Surrogate-model predictions

Fm-3m Ca(111) on P4/mbm Ta3B2(110) by ML-predicted r²SCAN+rVV10 → ideal work of separation 2.66 J/m2